Values estimated by a neural network for materials that may not exist

compound, method, remark, result
NaYS2(10-14) covered by GdScO3(110), ML-r2SCAN+rVV10 with HSE06 band edges, 4f levels left out, valence-band edge of GdScO3 above that of NaYS2 -1.35 eV
ThOS(001) covered by SiC2N4(110), ML-r2SCAN+rVV10 with HSE06 band edges, -, valence-band edge of SiC2N4 above that of ThOS -0.81 eV
"Amm2 BaTiO3(100) on P63/mmc BN(0001), fit 2", ML-r2SCAN+rVV10 with HSE06 band edges, -, valence-band edge of BaTiO3 above that of BN -0.51 eV
WS2(0001) covered by tetragonal BaTiO3(110), ML-r2SCAN+rVV10 with HSE06 band edges, -, valence-band edge of BaTiO3 above that of WS2 -1.64 eV
"cubic C(100) covered by BaHCl(001), coincidence cell 2", ML-r2SCAN+rVV10 with HSE06 band edges, -, valence-band edge of BaHCl above that of C 0.26 eV
Fm-3m SrF2(111) on F-43m ZnS(110), ML-r2SCAN+rVV10 with HSE06 band edges, -, valence-band edge of SrF2 above that of ZnS -4.02 eV
Pmc21 InGaN2(100) [wurtzite (11-20)] on Fddd RuAl2(001), ML-r2SCAN+rVV10 with HSE06 band edges, -, valence-band edge of InGaN2 above that of RuAl2 -1.81 eV
Li2Se(111) covered by RuAl2(001), ML-r2SCAN+rVV10 with HSE06 band edges, -, valence-band edge of RuAl2 above that of Li2Se 2.36 eV
P63/m LaBr3(10-11) on Fm-3m CaO(100), ML-r2SCAN+rVV10 with HSE06 band edges, -, valence-band edge of LaBr3 above that of CaO -2.30 eV
ThNiSn(110) covered by CuRhO2(10-14), ML-r2SCAN+rVV10 with HSE06 band edges, -, valence-band edge of CuRhO2 above that of ThNiSn -0.90 eV
Na2HgO2(001) covered by PbO(100), ML-r2SCAN+rVV10 with HSE06 band edges, -, valence-band edge of PbO above that of Na2HgO2 -0.58 eV
CaTe(100) covered by LiCl(100), ML-r2SCAN+rVV10 with HSE06 band edges, -, valence-band edge of LiCl above that of CaTe -3.66 eV
"P42/nmc ZrO2(101) on Pnma Nd2S3(101), fit 2", ML-r2SCAN+rVV10 with HSE06 band edges, 4f levels left out, valence-band edge of ZrO2 above that of Nd2S3 -2.75 eV
GeS(100) covered by CaMg2Bi2(0001), ML-r2SCAN+rVV10 with HSE06 band edges, -, valence-band edge of CaMg2Bi2 above that of GeS 1.47 eV
CdZnTe2(001) [zincblende (100)] covered by LiBr(100), ML-r2SCAN+rVV10 with HSE06 band edges, -, valence-band edge of LiBr above that of CdZnTe2 -2.44 eV
"Si(110) covered by SrGd2O4(001), coincidence cell 4", ML-r2SCAN+rVV10 with HSE06 band edges, 4f levels left out, valence-band edge of SrGd2O4 above that of Si -3.17 eV